Approximate values from a learned model for known or invented materials (not simulated directly)

According to ML-r2SCAN+rVV10 with HSE06 band edges, Pd(111) on NaTaO3(010) (orthorhombic perovskite structure) has an electron barrier of 1.1 eV.
According to ML-r2SCAN+rVV10 with HSE06 band edges, Pt(111) on LaInO3(010) (orthorhombic perovskite structure) has an electron barrier of 2.5 eV.
At the ML-r2SCAN+rVV10 with HSE06 band edges level, Ir(001) on Ga2O3(010) (β-gallia structure) shows an electron barrier of 1.3 eV.
At the ML-r2SCAN+rVV10 with HSE06 band edges level, the Ru(0001)/LiYF4(101) interface shows an electron barrier of 4.3 eV.
According to ML-r2SCAN+rVV10 with HSE06 band edges, the Mo(110)/BaO-terminated BaZrO3(001) interface has an electron barrier of 1.0 eV.
At the ML-r2SCAN+rVV10 with HSE06 band edges level, the Mo(110)/WO3(010) interface shows an electron barrier of -0.1 eV.
At the ML-r2SCAN+rVV10 with HSE06 band edges level, the Pd(111)/4H-structured SiC(11−20) interface shows an electron barrier of 1.8 eV.
According to ML-r2SCAN+rVV10 with HSE06 band edges, Na(110) on MgSiN2(100) (β-NaFeO2 structure) has an electron barrier of 2.7 eV.
At the ML-r2SCAN+rVV10 with HSE06 band edges level, the Cr(110)/BaO-terminated BaZrO3(001) interface shows an electron barrier of 1.0 eV.
At the ML-r2SCAN+rVV10 with HSE06 band edges level, the Co(0001)/AlN(10−10) interface shows an electron barrier of 3.1 eV.
According to ML-r2SCAN+rVV10 with HSE06 band edges, the Sn(100)/AlF3(11−20) interface has an electron barrier of 1.4 eV.
At the ML-r2SCAN+rVV10 with HSE06 band edges level, the NiAl(110)/CaO(001) interface shows an electron barrier of 2.3 eV.
At the ML-r2SCAN+rVV10 with HSE06 band edges level, the Pb(001)/Sb2O3(100) interface shows an electron barrier of 1.2 eV.
According to ML-r2SCAN+rVV10 with HSE06 band edges, Ag(111) on PbF2(110) (fluorite structure) has an electron barrier of 2.5 eV.
According to ML-r2SCAN+rVV10 with HSE06 band edges, the Co(0001)/Sr-terminated SrSnO3(010) interface has an electron barrier of 0.3 eV.
At the ML-r2SCAN+rVV10 with HSE06 band edges level, the AgMg(110)/LaAlO3(11−20) interface shows an electron barrier of 1.1 eV.